Estimates, from a fitted model

compound | ML-estimated band gap [eV]
PdMnO2 (R-3m) is 1.58
YEuV2O8 (I4_1/amd) is 3.15
La1.07Bi0.93O3 is 2.71
Li3NdSb2 is 0.53
NaFe2BiO5 is 1.79
As0.81P0.19 is 0.32
Cs3K4Tb3Mn2S10 is 2.66
Rb9Sb13S24 is 1.99
V2S0.25O4.75 is 1.37
BiMnO(YO4) is 1.53
KHNd2Ti3O10 is 3.39
Zn2FeNO2 is 1.80
Sr2AsCl is 2.04
Ba4ErGaSb2Se12 is 1.46
Mg2S8Sb3Tl3 is 1.90
Ba2OF5 is 2.22